Estimated by a model fitted to DFT

ML-HSE06 predicts that Li on Ga's site next to interstitial K in wurtzite GaN (P63mc) has a reaction energy gain for Li_Ga(0) + K_i(+1) → Li_Ga–K_i(+1) of 0.8 eV.
ML-estimated HSE06 predicts that the first-neighbour pair formed by Ta occupying one Ge site and one Co atom in an interstitial position in hexagonal GeO2 has a binding energy for E_F pinned at the host's own trapped hole's level of -1.2 eV.
ML-predicted HSE06 gives the 1NN complex of W at a site normally held by Hf with Fe occupying one Hf site in monoclinic HfO2 a binding energy (positive if they attract) (Fe_Hf(0) + W_Hf(+2) → Fe_Hf–W_Hf(+2)) of 0.1 eV.
surrogate HSE06 predicts that Br on O's site next to interstitial O in α-Al2O3 (R-3c) has a complex binding energy for total charge -1 of 1.54 eV.
ML-estimated HSE06 predicts that a complex of In on the Zr site and a F interstitial in HfZrO4 (Pc) (an ordered alloy) has a binding energy (positive if they attract) (between neutral defects) of 1.16 eV.
surrogate HSE06 gives the V_Al-K_i pair in wurtzite AlN a complex binding energy for total charge -1 of 3.04 eV.
ML-HSE06 predicts that a complex of substitutional Hf on the C sublattice and Mg on the Si site in 4H-SiC has a pair binding energy for a Fermi level at the conduction band's bottom of 0.3 eV.
estimated HSE06 predicts that interstitial O directly beside a single Si atom replacing O in alpha-quartz SiO2 (P3221) has a binding energy (positive if they attract) (Fermi level at the valence band's top) of 5.06 eV.
surrogate HSE06 predicts that iron replacing a silicon atom beside boron at a zirconium site in zircon-type ZrSiO4 has a complex binding energy, B_Zr(0) + Fe_Si(+1) → B_Zr–Fe_Si(+1) of 1.06 eV.
estimated HSE06 gives arsenic on the oxygen site paired with beryllium on the titanium site in rutile TiO2 a binding energy of the -3 complex of 0.46 eV.
ML-HSE06 predicts that Cl at an O site paired with W on the In site in cubic In2O3 has an energy gain upon Cl_O(+1) + W_In(+3) + e⁻ → Cl_O–W_In(+3) of -0.99 eV.
ML-predicted HSE06 predicts that one Al atom in place of a host C atom adjacent to one N atom in an interstitial position in C (Fd-3m) has a binding energy (positive if they attract) (Fermi level at mid-gap) of 1.23 eV.